Task: estimate the ML-r2SCAN meta-GGA result for a MgRh/GaP(110) Schottky contact.
Answer: γ_int 0.02 J/m²

Q: What does ML-r2SCAN meta-GGA give for an Au3Zn/ZnTe(001) Schottky contact?
A: The γ_int is 0.62 J/m².

Q: What does ML-r2SCAN meta-GGA give for Pd2As on CdTe(110)?
A: The γ_int is 0.55 J/m².

Task: estimate the ML-r2SCAN meta-GGA result for a ZrOs/diamond(110) Schottky contact.
Answer: γ_int 3.63 J/m²

Task: estimate the ML-r2SCAN meta-GGA result for an Os/AlGaN2(10-10) Schottky contact.
Answer: γ_int 3.47 J/m²

Task: estimate the ML-r2SCAN meta-GGA result for a Nb5Si3/4H-SiC(000-1) Schottky contact.
Answer: γ_int 2.45 J/m²

Q: What does ML-r2SCAN meta-GGA give for a Hf3Rh5/SiGe(110) Schottky contact?
A: The γ_int is 0.33 J/m².

Q: What does ML-r2SCAN meta-GGA give for a ScNi2Ga/β-Ga2O3(-201) Schottky contact?
A: The γ_int is -1.67 J/m².